Surrogate-model predictions

* Sc2O3 (space group Ia-3), As interstitial, q = +3, bixbyite: estimated HSE06 migration enthalpy 1.86 eV